Machine-learning estimates, not calculations

ML-HSE gives a Sn atom occupying a Zr lattice site paired with an O monovacancy (Sn_{Zr}–V_{O}) in monoclinic zirconia (remark: shallow levels aren't counted) a transition level above valence band (+2/0) of 3.06 eV.